Surrogate-model predictions

The nearest-neighbour configuration of one Na atom in an interstitial position and an extra C atom between lattice sites in diamond cubic Si (Fd-3m) was studied in ML-estimated HSE06, where its neutral binding energy equals 1.2 eV.

Within surrogate r2SCAN, the +2 state of Si on interstitial sites in HfO2 (Pca21) (polar orthorhombic) is found to have a hopping barrier for long-range diffusion of 1.62 eV.